Values estimated by a neural network for real and hypothetical materials (not first-principles results).

With ML-r2SCAN shifted to the HSE06 gap, we obtain for CsSr12UO17 (P21/c) an estimated blueshift of the absorption onset from the bandgap of 1.106 eV.